Au4C3N [Pm-3m]
functional: ML-r2SCAN
interband ε2 (0.75 eV): 17.5